# Output of a DFT surrogate for known or invented materials

With ML-r²SCAN with HSE06's shift, we obtain for non-crystalline AlSiPOx (Al:Si:P = 50:36:14) (remark: a learned potential made the glass; this method failed a lab check) an estimated Tauc gap of 6.58 eV.

Calculations on the (12-31) face of NaCu2S2 in No. 164 with ML-DFT (r2SCAN) yield a surface energy of 0.36 J/m².

With ML-r²SCAN+rVV10, we obtain for Ba3NiS5 in No. 62 (remark: without LO-TO splitting) a highest zone-center phonon frequency of 420 cm⁻¹.

With ML-r²SCAN+rVV10, we obtain for the BaNiF6(11-20)/Cu2SiS3(010) interface (remark: this method failed a lab check) a work of separation of 1.05 J/m².

Calculations on non-crystalline AlSiSrOx (Al:Si:Sr = 52:28:20) with ML-DFT (r2SCAN) (remark: a learned potential made the glass) yield a formation energy of -3.14 eV/atom.

Calculations on Ta7CdAs16 in No. 191 with ML-DFT-LDA yield an estimated band gap of 0.00 eV.

Calculations on a Li dopant on a Ga site (Li(Ga)) in GaAl3N4 in No. 6 (in the growth that favours it most) with ML-r²SCAN with HSE06 band edges (remark: further charges may be stable) yield a formation energy with Fermi level in mid gap of 2.94 eV.

With ML-r²SCAN+rVV10, we obtain for the (40-1) surface of Ta2RhTe6 in C2/m a work function of 4.93 eV.

With ML-r²SCAN+rVV10, we obtain for Be3BPON4 in No. 4 a shear modulus of 225 GPa.

Calculations on crystalline WPtC2/a-Al2O3, with 4.5 O/nm² at the interface with ML-DFT (r2SCAN) (remark: a learned potential made the glass) yield a unrelaxed work of separation of 2.21 J/m².

Calculations on non-crystalline Ga–Si–As–Te–Se (4 at.% Ga, 4 at.% Si, 57 at.% As, 12 at.% Te and 23 at.% Se) with an ML model of a learned potential yield a density of 4.56 g/cm³.

Calculations on Na2MgF4 in No. 148 with ML-DFT (r2SCAN) (remark: without LO-TO splitting) yield a highest zone-center phonon frequency of 523 cm⁻¹.

With ML-r²SCAN+rVV10, we obtain for Fm-3m TbAs(100) on P42/mnm ZnF2(101) (remark: this method failed a lab check) a work of separation of 1.10 J/m².

With ML-DFT (r2SCAN), we obtain for Pb5SeS4 in No. 87 (temperature: 300) a mean lattice thermal conductivity with one isotope of each element at 300 K by the Boltzmann equation in r2SCAN of 1.28 W/(m K).

Calculations on AlCoAs in No. 62 with ML-r²SCAN, quasi-harmonic to first order yield a mean linear thermal expansion at 300 K by r2SCAN of 11.6 10⁻⁶/K.

With ML-r²SCAN+rVV10, we obtain for Cmce Bi2TeO6(010) on R3c Ag3AsS3(11-20) (remark: this method failed a lab check) a work of separation of 0.82 J/m².

With ML-r²SCAN+rVV10, we obtain for non-crystalline Si-La-B-O-N (cation ratio Si:La:B = 56:35:9, N/(N+O) = 0.2) (remark: a learned potential made the glass) a Young's modulus of 83 GPa.

With ML-DFT (r2SCAN), we obtain for the (010) surface of LiMgSi2Ge2Pt4 in P21/c a work function of 4.34 eV.

Calculations on non-crystalline SiAlLaOx (Si:Al:La = 54:44:2) with ML-DFT (r2SCAN) (remark: a learned potential made the glass) yield a formation energy of -3.01 eV/atom.

With ML-HSE06+D3, we obtain for Ce2As2S9 in No. 63 (remark: without LO-TO splitting) a highest zone-center phonon frequency of 478 cm⁻¹.

Calculations on TiW3Si2 in F222 with ML-DFT (r2SCAN) yield a plasma frequency of 2.64 eV.

With ML-r²SCAN+rVV10, we obtain for Ag2GaSbSe4 in No. 82 a mean electron effective mass of 0.53 electron masses.

Calculations on the (1 0 0) face of Ho3GaO6 in No. 36 with ML-r²SCAN+rVV10 yield a surface energy of 1.76 J/m².

Calculations on the (1 3 -2) face of C13H11NO in No. 2 with an ML model of the study of adsorption in HSE06+D4 (starting from r²SCAN's structures) yield an adsorption energy of OH by HSE06+D4 of 1.20 eV.

Calculations on KZn2H5 in No. 62 with ML-DFT (r2SCAN) yield a hole mass of 1.76 m_e.

With ML-r²SCAN+rVV10, we obtain for amorphous C60B25Zr11Bi4 oxide (remark: a learned potential made the glass) a Young's modulus of 41.8 GPa.

Calculations on the Si0.5Ge0.375Sn0.125/Si1−xGex (x = 0.375) heterojunction (substrate: GaAs(110)) with ML-HSE06 + SOC (remark: this method failed a lab check) yield a hole barrier from the first layer into the second of 0.19 eV.

With ML-r²SCAN+rVV10, we obtain for the NiSi2(111)/CuInSe2(101) interface (remark: this method failed a lab check) a work of separation of 0.98 J/m².

With ML-DFT (r2SCAN), we obtain for Zr4IrPd in No. 65 a formation energy of -0.59 eV per atom.

Calculations on an interstitial K atom (K(i)) in RbCrIO6 in No. 34 with an ML model of the study of a defect (r²SCAN, against HSE06's band edges, with one trapped carrier's self-interaction removed) (remark: further charges may be stable) yield a defect's formation energy in mid-gap, under the growth that favours it of 1.59 eV.

Calculations on (O2)Bi2F6 in No. 64 with ML-hybrid DFT (HSE06) yield an estimated band gap of 3.93 eV.

Calculations on SnCdF6 in R-3 with ML-DFT (r2SCAN) yield a mean electron effective mass of 0.55 electron masses.